According to ML-r2SCAN, Fe8ZnBi2 (Immm, no. 71) has a rms Fermi velocity of 4.06 ×10⁵ m/s.
According to ML-r2SCAN, Ag4Sn (I4/m, no. 87) has a rms Fermi velocity of 11.1 ×10⁵ m/s.
According to ML-r2SCAN, Ta4GaTe5 (C2/m, no. 12) has a rms Fermi velocity of 3.44 ×10⁵ m/s.
At the ML-r2SCAN level, LaFeOsSi2 (I-4m2, no. 119) shows a rms Fermi velocity of 2.58 ×10⁵ m/s.
At the ML-r2SCAN level, La5Te5Au2 (C2/m, no. 12) shows a rms Fermi velocity of 2.75 ×10⁵ m/s.
According to ML-r2SCAN, Ni2YAl (I4mm, no. 107) has a rms Fermi velocity of 3.94 ×10⁵ m/s.
At the ML-r2SCAN level, Eu2TiSi3 (Fddd, no. 70) shows a rms Fermi velocity of 1.51 ×10⁵ m/s.
At the ML-r2SCAN level, Sr2PtGa (Amm2, no. 38) shows a rms Fermi velocity of 5.03 ×10⁵ m/s.
At the ML-r2SCAN level, Al4Cu (R-3m) shows a rms Fermi velocity of 12.0 ×10⁵ m/s.
According to ML-r2SCAN, VPtP (Pnma, no. 62) has a rms Fermi velocity of 2.30 ×10⁵ m/s.
At the ML-r2SCAN level, Zn3Cs2Al7 (R-3m, no. 166) shows a rms Fermi velocity of 7.87 ×10⁵ m/s.
According to ML-r2SCAN, BaRhSn2Ge (C2/m, no. 12) has a rms Fermi velocity of 5.37 ×10⁵ m/s.
According to ML-r2SCAN, Nd6ScNbSiSb2Se5 (C2/m, no. 12) has a rms Fermi velocity of 3.89 ×10⁵ m/s.
At the ML-r2SCAN level, Ca10Mg9Ni6Ag2Sn11 (Fd-3m, no. 227) shows a rms Fermi velocity of 3.64 ×10⁵ m/s.
At the ML-r2SCAN level, MnW2B4 (Immm, no. 71) shows a rms Fermi velocity of 4.88 ×10⁵ m/s.
According to ML-r2SCAN, ZrSc3CdRh2Se2 (Cmcm) has a rms Fermi velocity of 3.51 ×10⁵ m/s.
According to ML-r2SCAN+rVV10, NaSeI4 (I-4m2, no. 119) has a rms Fermi velocity of 10.8 ×10⁵ m/s.
At the ML-r2SCAN level, Cr2Ga2Fe14C5N (I-43m, no. 217) shows a rms Fermi velocity of 1.65 ×10⁵ m/s.
According to ML-r2SCAN, Ga2FeGe2 (Pma2) has a rms Fermi velocity of 4.09 ×10⁵ m/s.
At the ML-r2SCAN level, Y3Fe5P4 (Pm, no. 6) shows a rms Fermi velocity of 1.61 ×10⁵ m/s.
According to ML-r2SCAN, TiCo3Li2 (P-3m1, no. 164) has a rms Fermi velocity of 3.19 ×10⁵ m/s.
At the ML-r2SCAN level, Y2Mg2Mn13Fe9S27 (P-6m2, no. 187) shows a rms Fermi velocity of 1.44 ×10⁵ m/s.
At the ML-r2SCAN+rVV10 level, PtTe3 (P-43m, no. 215) shows a rms Fermi velocity of 6.36 ×10⁵ m/s.
At the ML-r2SCAN level, WMoB (Pnma) shows a rms Fermi velocity of 5.25 ×10⁵ m/s.